| Formula | System | Functional | Diffusion barrier [eV] |
|---|---|---|---|
| beta-magnesium silicide | diffusion of interstitial Si, path: the easiest | ML-r2SCAN on a learned potential's paths | 1.2 |